1. Zr3Mg3Rh2As [P-62m]: ML-r²SCAN bulk modulus 112 GPa
2. Dy4Ir7Ge6 [P-31m]: ML-r²SCAN bulk modulus 175 GPa